Estimates, from a fitted model

# ML-estimated Debye temperature [K]; ML-estimated Young's modulus [gigapascals]; ML-estimated volume per atom V₀ [Å³]; ML-estimated highest optical phonon frequency [THz]; ML-estimated thermal conductivity [W/(m K)]
P2AlAg3 | 237 79 17.74 11.3 1.6
ScInNi2 | 345 150 15.14 7.71 37
NiRuSb2Ti2 | 361 160 17.94 7.92 6.7
copper strontium tin selenide | 218 52 25.1 7.35 0.9
Ta0.8Se2W0.2 | 202 72 21.5 8.31 3.5
BaBe15Co3BiPt | 511 200 11.18 22.4 18
PrIrGe | 237 100 20.6 7.15 4.8
Zr0.9Sc0.1Ni5 (space group F-43m) | 415 220 12.53 9.82 22
Bi2C2Ru3S30 | 191 25 24.5 30.6 1.7
SiTi5B2 | 653 280 13.47 19.2 21
La3Mn4Si13 | 461 180 16.45 13.0 6.5
Ag3As0.08P0.92S3 | 153 23 20.7 15.2 0.32
V3Rh7 | 451 330 13.57 7.61 30
Fe2.87Cr0.05Ge1.02Te2 | 212 62 18.67 8.95 5.1
AgGa(SeO4)2 | 312 67 13.37 28.8 1.8
Rh0.88Ru0.12 | 476 370 13.75 7.24 110
PrB2Rh2 | 326 160 14.43 19.7 22
Li2MnGe2 | 340 90 15.77 11.6 4.7
Ti0.24Ta0.76 | 228 130 17.94 6.51 19
InGeSe3 | 188 44 25.4 9.69 1.5
TaBaS2 | 245 90 23.2 10.4 1.9
Mg3Zr6Ti3Ge2C3 | 434 190 17.16 16.4 15
YbCuSb | 236 90 22.0 5.73 2.6
NdCoC3 | 470 200 12.10 37.6 15